Machine-learning estimates for materials that may not exist (not first-principles results):

Formula, Symmetry, Theory, Drude plasma frequency [eV]
monoclinic Hf₆V₃W₃O₂₃, No. 15, ML-r²SCAN, 0.53